# Surrogate-model predictions for possibly hypothetical materials

- rhombohedral BGa₂₅N₄ (No. 166): ML-HSE06 hybrid DFT estimated band gap 0.00 eV
- trigonal Ru₂PtMg₆O₁₂Cl₂ (No. 164): ML-HSE06 hybrid DFT estimated band gap 2.40 eV